{"compound": "LaSiBO5 stillwellite", "space_group": "P31", "method": "ML-r2SCAN", "c-axis hole mass mh,c [m₀]": 1.06}
{"compound": "Mn3Li2Si2O8", "space_group": "P1", "method": "ML-r2SCAN+U+rVV10 shifted to the HSE06 gap", "n(0)": 1.72}
{"compound": "Ru3Co3Ta2", "space_group": "Pmmm", "method": "ML-r2SCAN", "cohesion energy [eV per atom]": 6.30}
{"compound": "InNi2C", "space_group": "P63/mmc", "method": "ML-r2SCAN", "lattice vibrational free energy at 298 K [meV/atom]": 8}
{"compound": "Ga3CuPt4Sr2", "space_group": "P-4m2", "method": "ML-r2SCAN", "elastic stiffness C13 [GPa]": 102}
{"compound": "Bi4Ni", "space_group": "P4/nbm", "method": "ML-r2SCAN+rVV10", "cohesion energy [eV per atom]": 2.96}
{"compound": "Au2PdMg6", "space_group": "P-3m1", "method": "ML-r2SCAN", "maximum Drude plasma frequency [eV]": 6.97}
{"compound": "BiRhLi", "space_group": "P63/mmc", "method": "ML-r2SCAN", "volume-specific absorption cross-section σ_abs/V of a small sphere in H₂O (700–1350 nm) [μm²/μm³]": 6.85}